NaGe6P3Au2O18 in Pnma, at 300 K | ML-r²SCAN+U | κ_L (isotopically pure) 1.11 W/mK
Sr4La3BiB4O16 in C2/m, 300 K | ML-r²SCAN | κ_L (isotopically pure) 1.42 W/mK
Y2ZrGeSe6 in Fmm2, 300 K | ML-r²SCAN | κ_L (isotopically pure) 1.35 W/mK
SrScO(BO3) in Pnma, temperature: 300 | ML-r²SCAN | direction-averaged phonon thermal conductivity of the isotopically pure crystal at 300 K from the Boltzmann transport equation with r2SCAN 3.03 W/mK
CsErBaSe3 in Im-3m, 300 K | ML-r²SCAN+rVV10 | κ_L (isotopically pure) 1.90 W/mK
SrAgBiS3 in P21/m | ML-r²SCAN+rVV10 | direction-averaged phonon thermal conductivity of the isotopically pure crystal at 300 K from the Boltzmann transport equation with r2SCAN 1.05 W/mK
BaMn3O6 in P21/c | ML-r²SCAN | direction-averaged phonon thermal conductivity of the isotopically pure crystal at 300 K from the Boltzmann transport equation with r2SCAN 3.8 W/mK
K2Pd3Se4 in Fmmm, temperature: 300 | ML-r²SCAN | direction-averaged phonon thermal conductivity of the isotopically pure crystal at 300 K from the Boltzmann transport equation with r2SCAN 1.15 W/mK
BaSrMgO3 in C2 | ML-r²SCAN | direction-averaged phonon thermal conductivity of the isotopically pure crystal at 300 K from the Boltzmann transport equation with r2SCAN 2.62 W/mK
MgTa2Co2Mo6O20 in P-3m1, 300 K | ML-r²SCAN+U | κ_L (isotopically pure) 7.5 W/mK
GeLi2Te4 in P-1, temperature: 300 | ML-r²SCAN+rVV10 | direction-averaged phonon thermal conductivity of the isotopically pure crystal at 300 K from the Boltzmann transport equation with r2SCAN 0.66 W/mK
CdGaAsSe in P3m1, at 300 K | ML-r²SCAN+rVV10 | κ_L (isotopically pure) 8.8 W/mK
Li4SiO4 in P-1, at 300 K | ML-r²SCAN | κ_L (isotopically pure) 8.3 W/mK
SrZn2N2 in C2/m | ML-r²SCAN | direction-averaged phonon thermal conductivity of the isotopically pure crystal at 300 K from the Boltzmann transport equation with r2SCAN 5.1 W/mK
Ba2SrAl2P4 in C2/m, 300 K | ML-r²SCAN+rVV10 | κ_L (isotopically pure) 3.5 W/mK
BaMn2(P2O7)2 in C2/c, 300 K | ML-r²SCAN+U | κ_L (isotopically pure) 2.26 W/mK
Gd2Mg2AsO7 in P4/n, 300 K | ML-r²SCAN+U | κ_L (isotopically pure) 3.8 W/mK
MnZnF6 in R-3, at 300 K | ML-r²SCAN+U | κ_L (isotopically pure) 5.9 W/mK
Ca2LuTaO6 in R3, 300 K | ML-r²SCAN | κ_L (isotopically pure) 5.5 W/mK
PdPtSe2 in Pmna, 300 K | ML-r²SCAN | κ_L (isotopically pure) 21.1 W/mK
Sr2ZnS3 in Pnma, 300 K | ML-r²SCAN | κ_L (isotopically pure) 2.15 W/mK
LiCuHfSe3 in Cmcm, temperature: 300 | ML-r²SCAN+rVV10 | direction-averaged phonon thermal conductivity of the isotopically pure crystal at 300 K from the Boltzmann transport equation with r2SCAN 2.25 W/mK
ZnSn2O3 in Pnma | ML-r²SCAN+rVV10 | direction-averaged phonon thermal conductivity of the isotopically pure crystal at 300 K from the Boltzmann transport equation with r2SCAN 2.74 W/mK
YV5O14 in Pnma | ML-r²SCAN | direction-averaged phonon thermal conductivity of the isotopically pure crystal at 300 K from the Boltzmann transport equation with r2SCAN 1.78 W/mK